Estimates for ideal, clean interfaces

| Formula | Theory | Remark | Work of separation [J/m²] |
|---|---|---|---|
| orthorhombic SrRuO3(010) on cubic SrO(100) | ML-r2SCAN+rVV10 | this method failed a lab check: work of separation | 1.38 |
| fcc Cu(111) on L12 CuAu3(111) | ML-r2SCAN+rVV10 | - | 2.85 |
| P63/mmc Nd(0001) on I4/mmm KAgO(101) | ML-r2SCAN+rVV10 | this method failed a lab check: work of separation | 0.98 |
| rhombohedral CdCl2(0001) on hexagonal GaN(10-10) | ML-r2SCAN+rVV10 | - | 0.33 |
| fcc Cu(111) on cubic PtAl(111) | ML-r2SCAN+rVV10 | - | 3.29 |
| body-centered tetragonal In(110) on cubic CdF2(111) | ML-r2SCAN+rVV10 | this method failed a lab check: work of separation | 0.49 |
| cubic GaSb(110) on orthorhombic Rb2S3(100) | ML-r2SCAN+rVV10 | - | 0.63 |
| I4/mmm NbGa3(001) on P63/mmc Ti3SiC2(0001) | ML-r2SCAN+rVV10 | - | 4.31 |
| R-3m KSmS2(10-14) on I4/mmm Nd2O2Te(103) | ML-r2SCAN+rVV10 | - | 0.93 |
| P4/mmm Sr2Nb5O9(001) on Fm-3m SrS(100) | ML-r2SCAN+rVV10 | this method failed a lab check: work of separation | 1.79 |
| delafossite PtCoO2(0001) on hexagonal TlInS2(0001) | ML-r2SCAN+rVV10 | this method failed a lab check: work of separation | 1.45 |
| Sr-ended SrSnO3(010) covered by Ir(001) | ML-r2SCAN+rVV10 | this method failed a lab check: a work of adhesion's change between two substrates | 1.2 |
| orthorhombic SrNbO3(100) on cubic RhSi(110) | ML-r2SCAN+rVV10 | - | 2.27 |
| tetragonal NbTe4(100) on L12 HfIr3(111) | ML-r2SCAN+rVV10 | - | 2.06 |
| F-43m ZnSe(110) on P-4m2 AlGaAs2(112) [zincblende (110)] | ML-r2SCAN+rVV10 | - | 1.44 |
| rock-salt TbTe(100) on tetragonal GeO2(100) | ML-r2SCAN+rVV10 | this method failed a lab check: work of separation | 1.78 |